Calculated results with some random noise added

TiO2, +1 state of Cu_int, anatase
functional: approximate r2SCAN
migration barrier (in all three dimensions): 0.39 eV

4H-SiC, S on interstitial sites [0]
functional: approximate HSE06
energy barrier for diffusion (excluding formation) (within the (0 0 1) plane): 1.54 eV

BAs in F-43m, Si migration by the vacancy mechanism, zinc-blende, on B's site, paired with a vacancy of B, charge -2
functional: approximate r2SCAN
migration barrier (in all three dimensions): 3.15 eV

HfO2 in P21/c, interstitial Cr [+3], monoclinic, unpaired electrons: 3
functional: approximate r2SCAN
migration barrier (along [1 0 1]): 3.21 eV

Ti in P63/mmc, Pt hopping via vacancies, hcp, on Ti's site, paired with a vacancy of Ti
functional: approximate r2SCAN
diffusion barrier (within the (0 0 1) plane): 1.11 eV

In2O3, -2 state of the Hf_In-V_In pair, bixbyite
functional: approximate HSE06
migration barrier (in all three dimensions): 3.23 eV

YOF, Ru_i, q = +2, rhombohedral
functional: approximate HSE06
remark: r2SCAN's barrier changed by +0.42 eV from the smaller supercell to the larger, so it may not be converged in the cell's size; In r2SCAN the search met a form with two or more host atoms on other elements' sites, 3.0 eV under the path's top; If the spin changes on the way, to 2 unpaired electrons, the barrier in r2SCAN could be as low as 4.18 eV; If the spin changes on the way, to 2 unpaired electrons, the barrier in HSE06 could be as low as 4.18 eV
rate-limiting migration barrier (within the (0 0 1) plane): 4.76 eV

zinc-blende AlAs, Sn on the Al site paired with a Al vacancy [-2]
functional: approximate r2SCAN
migration barrier (in all three dimensions): 1.75 eV